Machine-learning estimates (not simulated directly).

We ran ML-r2SCAN on tetragonal In2Mg2Sr [#139] and found that its predicted band gap is 0.0 eV.